Crystal	Space group	Case	Functional	Result
Ti₃Ga₄Ge₉O₂₄	R3̄c	(112̄0) slab	ML-RPBE	RPBE-calculated carbon adsorption energy ΔE_C* 4.14 eV
V4Fe5	I4/mmm	(101) surface	an ML model of the study of adsorption in HSE06 (starting from r2SCAN's structures)	oxygen adsorption energy calculated with the HSE06 hybrid functional -2.34 eV
Ti₂ZnSi₄	Cmcm	(111) slab	ML-RPBE	RPBE-calculated oxygen adsorption energy ΔE_O* -1.24 eV
Zn2WCr2As4	C2/m	(101) surface	ML-RPBE	RPBE-calculated oxygen adsorption energy ΔE_O* -0.07 eV
Cr₂Si	I4/mcm	(100) slab	ML-RPBE	DFT-RPBE OH adsorption energy -1.08 eV
Y₂Be₉In₃Ni₁₂B₂	P4/mmm	(112) slab	ML-RPBE	RPBE-calculated nitrogen adsorption energy ΔE_N* -1.12 eV
Ca3Ti2O7	P2/c	(100) surface	ML-r2SCAN	r²SCAN adsorption energy of CH₃ 1.43 eV
Ti₂TaC₃	Immm	(013) slab	ML-r2SCAN	r²SCAN adsorption energy of H₂O -0.61 eV
ordered Mg₀.₅Zn₀.₅S	P4̄m2	(112) slab	an ML model of the study of adsorption in HSE06 (starting from r2SCAN's structures)	energy of adsorption of CO from the Heyd–Scuseria–Ernzerhof (HSE06) functional -0.42 eV
CoRhBi₂	Pmm2	(100) slab	ML-r2SCAN	energy of hydrogen adsorption with the regularized-restored SCAN (r²SCAN) functional -0.31 eV
Hf₃Pd₁₂Hg	P4/mmm	(101) slab	ML-r2SCAN	r²SCAN adsorption energy of NH₃ -1.19 eV
L21 MgNi₂Sn	-	(210) slab	ML-RPBE	RPBE-calculated hydrogen adsorption energy ΔE_H* -0.45 eV
CaCu₂As₂	I4/mmm	(103) slab	ML-RPBE	RPBE-calculated nitrogen adsorption energy ΔE_N* 1.05 eV
Sc₃MgZn₈	P3m1	(112̄0) slab	ML-RPBE	RPBE-calculated hydrogen adsorption energy ΔE_H* -0.55 eV
Hf₅ScN₄	C2/m	(112̄) slab	an ML model of the study of adsorption in HSE06 (starting from r2SCAN's structures)	oxygen adsorption energy calculated with the HSE06 hybrid functional -3.33 eV
Fe3In	P4/mmm	(216) surface	ML-r2SCAN	energy of fluorine adsorption with the regularized-restored SCAN (r²SCAN) functional -1.10 eV
HfV₂Hg	P4/nmm	(001) slab	ML-RPBE	DFT-RPBE OH adsorption energy 0.79 eV
MgRhCuGa	Pmmm	(122) surface	an ML model of the study of adsorption in HSE06+D4 (starting from r2SCAN's structures)	ΔE_ads(CO) at the HSE06-D4 level -1.86 eV
CeZnIn	P6̄2m	(213̄0) slab	ML-r2SCAN	energy of sulfur adsorption with the regularized-restored SCAN (r²SCAN) functional -3.15 eV
Zn3(PO4)2	P-1	(121) surface	ML-RPBE	RPBE-calculated hydrogen adsorption energy ΔE_H* 1.01 eV
Zr₃VFe₈	P3m1	(0001) slab	ML-r2SCAN	energy of oxygen adsorption with the regularized-restored SCAN (r²SCAN) functional -2.40 eV
Sc₂AlZn₂Pt	Ima2	(121) slab	ML-r2SCAN	energy of fluorine adsorption with the regularized-restored SCAN (r²SCAN) functional -2.57 eV
ZrIrGa	Cmcm	(130) slab	ML-r2SCAN	energy of hydrogen adsorption with the regularized-restored SCAN (r²SCAN) functional -0.77 eV
Y₃Nb₂MoC₄	Amm2	(122) slab	ML-r2SCAN	energy of hydrogen adsorption with the regularized-restored SCAN (r²SCAN) functional -1.36 eV
InAlOCl	Pmmn	(201) surface	ML-RPBE	DFT-RPBE OH adsorption energy -0.58 eV
TaAl₂B₄	R3̄m	(011̄5) slab	an ML model of the study of adsorption in HSE06+D4 (starting from r2SCAN's structures)	adsorption energy ΔE_H calculated with HSE06+D4 -0.85 eV
La2Pd4Co3	Cmce	(010) surface	ML-RPBE	RPBE-calculated oxygen adsorption energy ΔE_O* -1.29 eV
Zn₄Cu₇SiAg₄Ge₇Sb	P1̄	(11̄0) slab	ML-BEEF-vdW, on RPBE's structures	ΔE_CO* (BEEF-vdW) -0.41 eV
Ta₄Fe₇Si₆	Im3̄m	(110) slab	ML-RPBE	DFT-RPBE OH adsorption energy -1.44 eV
CoRh₃Si₄	Pm	(011) slab	an ML model of the study of adsorption in HSE06+D4 (starting from r2SCAN's structures)	adsorption energy ΔE_N calculated with HSE06+D4 0.27 eV
CuGa₂SeS₃	P1	(001) slab	ML-r2SCAN	energy of sulfur adsorption with the regularized-restored SCAN (r²SCAN) functional 0.34 eV
TaAl₅	P6₃22	(112̄0) slab	an ML model of the study of adsorption in HSE06 (starting from r2SCAN's structures)	energy of adsorption of OH from the Heyd–Scuseria–Ernzerhof (HSE06) functional -1.45 eV